Surrogate-model predictions

We ran estimated HSE06 on a complex of Mg replacing a B atom and a vacancy on the B site in bulk hexagonal BN (remark: shallow levels aren't counted) and found that its -1/-2 thermodynamic level below the CBM is 1.8 eV.